Within ML-r2SCAN+rVV10 with HSE06 band edges, C replacing As (C(As)) in rhombohedral ScAsS3 (R-3, no. 148) (in the growth that favours it most) (remark: further charges may be stable) is found to have a defect formation energy at mid-gap of 2.10 eV.
Within an ML model of the study of a defect (r2SCAN, against HSE06's band edges, with one trapped carrier's self-interaction removed), Ag replacing Al (Ag(Al)) in cubic Al8SbAs7 (F-43m, no. 216) (remark: further charges may be stable) is found to have an E_form (mid-gap Fermi level, growth conditions favoring the defect) of 2.15 eV.